Compound  Space group  Case  Method  Remark  Result
MgHgCd2S4  I-42m  In on Cd's site, in the growth that favours it most  ML-r²SCAN+rVV10 with HSE06 band edges  further charges may be stable  formation energy with Fermi level in mid gap -0.3 eV
Ca₈Hf₂ThZrO₁₆  #2  substitutional Mo impurity at the Zr site (Mo_Zr)  an ML model of the study of a defect (r²SCAN, against HSE06's band edges)  further charges may be stable  defect's formation energy in mid-gap, under the growth that favours it 0.2 eV
RbErO₂  #166  Rb antisite on the Er site (Rb_Er), under the most favorable growth conditions for the defect  ML-r²SCAN with HSE06 band edges  further charges may be stable  formation energy with Fermi level in mid gap 0.6 eV
PbLuBi₃Si₃O₁₃  #173  substitutional Er impurity at the Lu site (Er_Lu), under the most favorable growth conditions for the defect  ML-r²SCAN with HSE06 band edges  further charges may be stable  formation energy with Fermi level in mid gap 0.0 eV
emplectite (BiCuS₂)  -  substitutional F impurity at the S site (F_S), under the most favorable growth conditions for the defect  ML-r²SCAN+rVV10 with HSE06 band edges  further charges may be stable  formation energy with Fermi level in mid gap 1.0 eV
LaCuS₂  #62  substitutional F impurity at the S site (F_S), under the most favorable growth conditions for the defect  ML-r²SCAN+rVV10 with HSE06 band edges  further charges may be stable  formation energy with Fermi level in mid gap 1.4 eV
La₂W₂O₉  #14  substitutional F impurity at the O site (F_O)  an ML model of the study of a defect (r²SCAN, against HSE06's band edges)  further charges may be stable  defect's formation energy in mid-gap, under the growth that favours it -0.8 eV
CaMo₃Se₄  #2  substitutional Hf impurity at the Mo site (Hf_Mo)  an ML model of the study of a defect (r²SCAN+rVV10, against HSE06's band edges, with one trapped carrier's self-interaction removed)  further charges may be stable  defect's formation energy in mid-gap, under the growth that favours it 0.9 eV